These calculated values have been blurred a little, so none is exact

compound  space group  case  theory  remark  result
wurtzite GaN  -  nearest-neighbour configuration of an interstitial F atom and C occupying one N site  approximate HSE06  C_N–F_i can rearrange into a lower defect; F_i can rearrange into a lower defect  neutral binding energy 2.4 eV
β-Si3N4  -  Al on Si's site next to Hf on Si's site  approximate HSE06  -  binding energy (positive if they attract) (Fermi level at mid-gap) 0.16 eV
2H-AlN  -  nearest-neighbor pair of substitutional Zr on the Al sublattice and Ca at an Al site  approximate HSE06  -  association energy for Ca_Al(+1) + Zr_Al(+1) → Ca_Al–Zr_Al(+2) -0.19 eV
zinc-blende GaAs  -  N on As's site next to interstitial Li  approximate HSE06  -  binding energy (attraction positive) for N_As(0) + Li_i(+1) → N_As–Li_i(+1) 0.08 eV
bixbyite In2O3  Ia-3  first-neighbour pair formed by a single C atom replacing O and the Sn_In substitutional defect  approximate HSE06  C_O–Sn_In(+5) may not be converged; the host may rearrange around C_O(+4)  binding energy of the complex formed via C_O(+4) + Sn_In(+1) → C_O–Sn_In(+5) -0.74 eV
Hf0.5Zr0.5O2 in hafnia's polar orthorhombic form, with Hf and Zr in alternate (001) planes  -  lanthanum substituting for zirconium paired with a N_O substitution  approximate HSE06  -  association energy for La_Zr(-1) + N_O(+1) → La_Zr–N_O(0) 0.46 eV
monoclinic HfO2  -  N_O substitution paired with Nb in place of one Hf atom  approximate HSE06  N_O–Nb_Hf(+6) may not be converged; N_O(+5) may not be converged  fixed-charge binding energy (q = +6) -0.76 eV
diamond cubic Si  Fd-3m  one H atom in an interstitial position paired with Ag at a site normally held by Si at nearest-neighbour distance  approximate HSE06  -  complex binding energy with E_F at mid-gap 1.45 eV